Estimates, from a fitted model

# ML-estimated formation enthalpy [eV/atom]; ML-estimated hardness [gigapascals]; ML-estimated incompressibility [GPa]
CsSr2MnBr4Cl3 | -2.2 0.69 20.8
CoMg6 | 0.00 2.27 50.0
PrGa₃ | -0.61 2.81 69
Br₃N | 0.20 0.56 8.0
NaP₂ | -0.40 2.39 27.1
LaAl₀.₂₁Ni₄.₇₉ (space group P6/mmm) | -0.28 5.4 138
Gd3.36Al4.64O12 | -3.7 14.0 183
Li2In2Hg5Se9 | -0.55 0.89 40.2
CaZn8Se7S6 | -0.8 2.46 50
ClEu₃O₄ | -3.3 5.6 105
AgBa₄ClO₄ (space group P4/n) | -2.5 2.72 53
In₀.₉Co₀.₁N | -0.10 9.2 146
MgCl1.94O0.06 | -2.2 1.18 25.9
Li₂SeO₃ | -1.8 2.85 40.1
Na3MoN3 | -0.47 3.21 49.5
Ho₃Ge₂ClO₈ | -3.0 6.2 125